# Approximate values from a learned model (not simulated directly)

compound, symmetry, system, theory, remark, result
orthorhombic Sm3Ba4S11, Amm2, -, ML-DFT (r2SCAN), 4f levels left out, estimated E_gap 0.39 eV
triclinic SrMgCrP2O8, P-1, "(01-1)-oriented surface, from the bulk band edges", ML-hybrid DFT (HSE06), -, VBM depth below vacuum 5.61 eV
Na2TiCoH6, Fm-3m, -, ML-r²SCAN+rVV10, -, estimated E_gap 0.00 eV
Ni2VGa, I4/mmm, -, ML-DFT (r2SCAN), -, E_f -0.32 eV/atom